Machine-learning estimates, not calculations

With ML-estimated r2SCAN+rVV10, we obtain for cubic CoGa(110) grown on cubic YPd3(111) a work of separation of 3 J/m².